Estimates, from a fitted model

# ML-estimated second-order elastic constant C44 [GPa]; ML-estimated formation enthalpy [eV atom⁻¹]; ML-estimated highest Raman-active frequency [cm⁻¹]; ML-estimated total thermal conductivity [W/(m K)]
LaCoIn 34.9 -0.36 205 4.3
HoPPd4 55 -0.88 333 23